1. Zr5TiC6 (space group C2/m, #12): ML-DFT (r2SCAN) room-temperature resistivity 20 μΩ cm
2. TaNb9N12 (space group P42/nnm, #134): ML-DFT (r2SCAN) room-temperature resistivity 65 μΩ cm
3. ZrPd2Pt (space group P4/mmm): ML-DFT-PBEsol room-temperature resistivity 12 μΩ cm
4. BaTa5 (space group P6/mmm): ML-DFT (r2SCAN) room-temperature resistivity 70 μΩ cm
5. Y6Zr4Zn5 (space group C2/m, #12): ML-DFT (r2SCAN) room-temperature resistivity 178 μΩ cm
6. Sc3Pt2Sr3 (space group P-62m, #189): ML-DFT-PBEsol room-temperature resistivity 82 μΩ cm
7. ZrRe6B3 (space group R-3, #148): ML-DFT (r2SCAN) room-temperature resistivity 119 μΩ cm
8. Ti3InC2 MAX phase: ML-DFT (r2SCAN) room-temperature resistivity 15 μΩ cm
9. Y2InCu2Pd5 (space group Cmmm, #65): ML-DFT (r2SCAN) room-temperature resistivity 16 μΩ cm
10. Fe3Ge (space group P63/mmc, #194): ML-DFT-PBEsol room-temperature resistivity 23 μΩ cm
11. Pt2CuSb (space group Fm-3m, #225): ML-DFT-PBEsol room-temperature resistivity 22 μΩ cm
12. ZrFeSn (space group P63mc, #186): ML-PBEsol with spin–orbit coupling room-temperature resistivity 103 μΩ cm
13. Er18Be3As5P10 (space group P2, #3): ML-DFT (r2SCAN) room-temperature resistivity 51 μΩ cm
14. Tb2CuP2 (space group P63/mmc, #194): ML-DFT (r2SCAN) room-temperature resistivity 32 μΩ cm
15. Ti2MnC (space group P63/mmc, #194): ML-DFT-PBEsol room-temperature resistivity 54 μΩ cm
16. Ca2RhSb3 (space group Fmmm, #69): ML-DFT (r2SCAN) room-temperature resistivity 78 μΩ cm